Estimates for ideal, clean interfaces

cubic Ge (110) deposited on hexagonal WSe₂ (0001) by ML-estimated r2SCAN+rVV10 -> work of separation 0.31 J/m²